Predictions of a model fitted to DFT for known or invented materials.

Within ML-r2SCAN+U, Ni3Mn2GeO8 [R3m] is found to have a rigidity modulus of 70 GPa.
MnPdTiSe4 [P3m1] was studied in ML-r2SCAN, where its rigidity modulus equals 19.3 GPa.
Sc4SiS2 [Cmmm] was studied in ML-r2SCAN, where its rigidity modulus equals 50 GPa.
Within ML-r2SCAN, SrN2O4 [Pmmn] is found to have a rigidity modulus of 17.5 GPa.
Within ML-LDA, GaFe3CuIr4Pd3 [C2/m] is found to have a rigidity modulus of 105 GPa.
Dy5Hf5Ti3Rh5Au2 [Amm2] was studied in ML-r2SCAN, where its rigidity modulus equals 40.4 GPa.
RaMnAsCl [Immm] was studied in ML-r2SCAN, where its rigidity modulus equals 21.4 GPa.
Within ML-r2SCAN, PrRhO3 [Pnma] is found to have a rigidity modulus of 67 GPa.
Within ML-r2SCAN+U, CoFeO3 [Pnma] is found to have a rigidity modulus of 104 GPa.
Within ML-r2SCAN, AgCu2AsS4 [P-1] is found to have a rigidity modulus of 25.0 GPa.
Within ML-r2SCAN, V6Mo5Sn [Immm] is found to have a rigidity modulus of 80 GPa.
Y4Ir3Ga [Pmm2] was studied in ML-r2SCAN, where its rigidity modulus equals 30.5 GPa.
Within ML-r2SCAN, CaNaEuHfO5 [P4/nmm] is found to have a rigidity modulus of 53 GPa.
Within ML-r2SCAN, Tm3Fe6Co3Ru5 [Cmcm] is found to have a rigidity modulus of 60 GPa.
Ca2HfSnO6 [P21/c] was studied in ML-r2SCAN, where its rigidity modulus equals 96 GPa.
Sc16Al5N12 [Pmma] was studied in ML-r2SCAN, where its rigidity modulus equals 114 GPa.